{"formula": "AgNbTe2", "sg": "P63/mmc", "xc": "ML-r2SCAN+rVV10", "G [GPa]": 24.6}
{"formula": "Ba11Sr4CdO16", "sg": "I4/mmm", "xc": "ML-r2SCAN meta-GGA", "G [GPa]": 40.0}
{"formula": "Sc3Ge3Te8", "sg": "P-1", "xc": "ML-r2SCAN meta-GGA", "G [GPa]": 13.5}
{"formula": "AgInZrSe2S", "sg": "Pnma", "xc": "ML-r2SCAN+rVV10", "G [GPa]": 18.9}
{"formula": "La3Zn4Co2O3", "sg": "Imm2", "xc": "ML-r2SCAN meta-GGA", "G [GPa]": 39.5}
{"formula": "Ba3MgZn2O6", "sg": "P3112", "xc": "ML-r2SCAN meta-GGA", "G [GPa]": 39.1}
{"formula": "LaAu4Sn12", "sg": "Im-3", "xc": "ML-r2SCAN meta-GGA", "G [GPa]": 21.6}
{"formula": "HfBe5Cu5O12", "sg": "P-1", "xc": "ML-r2SCAN+U", "G [GPa]": 68}
{"formula": "LaRh2Si2", "sg": "P4/nmm", "xc": "ML-r2SCAN meta-GGA", "G [GPa]": 59}
{"formula": "Sr3GeRhO6", "sg": "R-3c", "xc": "ML-r2SCAN+U", "G [GPa]": 65}
{"formula": "Ga7Si16Ni16Ir3", "sg": "P4mm", "xc": "ML-DFT (PBEsol)", "G [GPa]": 72}
{"formula": "NaCa2O4", "sg": "Pmc21", "xc": "ML-r2SCAN+U", "G [GPa]": 37.0}